{"formula": "Na2CrTe3Au10C2", "sg": "P3m1", "xc": "ML-r²SCAN", "magnetic moment per atom [μB per atom]": 0.001}
{"formula": "Co2IBr3", "sg": "C2", "xc": "ML-r2SCAN+U+rVV10", "magnetic moment per atom [μB per atom]": 0.000}
{"formula": "Hg18GeSe6S13", "sg": "P1", "xc": "ML-r2SCAN+rVV10", "magnetic moment per atom [μB per atom]": 0.000}
{"formula": "H3Al2CrO6", "sg": "R-3c", "xc": "ML-r²SCAN", "magnetic moment per atom [μB per atom]": 0.000}